Estimates from a network trained on simulations for real and hypothetical materials (not calculations):

We ran ML-HSE06 on HgIrF₆ in R3̄ and found that its electronic part of the relative permittivity (ε_el) is 2.88.

When ordered Cd₀.₅Zn₀.₅GeP₂ in I4̄ is calculated with ML-r2SCANh, the electronic part of the relative permittivity (ε_el) is 10.0.